{"compound": "Sn4Sb14Pb2Se27", "space_group": "P-3m1", "method": "ML-r2SCAN+rVV10", "effective hole mass [m_0]": 0.44}
{"compound": "LiZrRhPb", "space_group": "F-43m", "method": "ML-DFT-r2SCAN", "effective hole mass [m_0]": 0.69}
{"compound": "Sr2NdScO6", "space_group": "R-3", "method": "ML-DFT-r2SCAN", "effective hole mass [m_0]": 2.79}
{"compound": "Sr4ON2", "space_group": "C2/m", "method": "ML-DFT-r2SCAN", "effective hole mass [m_0]": 1.70}
{"compound": "C19H20O4", "space_group": "P1", "method": "ML-r2SCAN+rVV10", "effective hole mass [m_0]": 11.7}
{"compound": "ZnPb3O4", "space_group": "P-62c", "method": "ML-DFT-r2SCAN", "effective hole mass [m_0]": 1.90}
{"compound": "CuMg5O6", "space_group": "C2/m", "method": "ML-DFT-r2SCAN", "effective hole mass [m_0]": 9.7}
{"compound": "Cs3Ca2SrF9", "space_group": "P-3m1", "method": "ML-DFT-r2SCAN", "effective hole mass [m_0]": 9.4}
{"compound": "Ag3Tm2Cu4Br13", "space_group": "C222_1", "method": "ML-r2SCAN+rVV10", "effective hole mass [m_0]": 4.3}
{"compound": "C12H8Br2CoN4", "space_group": "P-1", "method": "ML-r2SCAN+rVV10", "effective hole mass [m_0]": 11.2}
{"compound": "CsPt(BF2)F4", "space_group": "C2", "method": "ML-DFT-r2SCAN", "effective hole mass [m_0]": 24.3}
{"compound": "LiAuI4", "space_group": "P2_1/c", "method": "ML-r2SCAN+rVV10", "effective hole mass [m_0]": 1.31}
{"compound": "BaIrF6", "space_group": "R-3", "method": "ML-DFT-r2SCAN", "effective hole mass [m_0]": 17.6}
{"compound": "Sr2B2S2O3", "space_group": "Cmmm", "method": "ML-r2SCAN+rVV10", "effective hole mass [m_0]": 0.97}
{"compound": "CsAlV2CuO8", "space_group": "P-6m2", "method": "ML-r2SCAN+U", "effective hole mass [m_0]": 12.3}
{"compound": "RbP", "space_group": "P2_12_12_1", "method": "ML-r2SCAN+rVV10", "effective hole mass [m_0]": 1.36}
{"compound": "CsLu5O8", "space_group": "C2/m", "method": "ML-r2SCAN+U", "effective hole mass [m_0]": 4.7}
{"compound": "Sr2(TaO4)Cl", "space_group": "Pbcm", "method": "ML-DFT-r2SCAN", "effective hole mass [m_0]": 3.4}
{"compound": "MgHgB2HO4", "space_group": "P2_1/c", "method": "ML-DFT-r2SCAN", "effective hole mass [m_0]": 2.04}
{"compound": "Sr7AlZn2BiO12", "space_group": "P2_12_12_1", "method": "ML-DFT-r2SCAN", "effective hole mass [m_0]": 2.67}
{"compound": "Be2(AlO3)F", "space_group": "R-3c", "method": "ML-DFT-r2SCAN", "effective hole mass [m_0]": 2.03}
{"compound": "KHgMoCl6", "space_group": "P312", "method": "ML-r2SCAN+U+rVV10", "effective hole mass [m_0]": 9.1}
{"compound": "Mg(SeCV)2·4H2O", "space_group": "P2_1/c", "method": "ML-r2SCAN+rVV10", "effective hole mass [m_0]": 7.4}
{"compound": "Ce5H5Se3S2Br5", "space_group": "P-1", "method": "ML-r2SCAN+rVV10", "effective hole mass [m_0]": 11.2}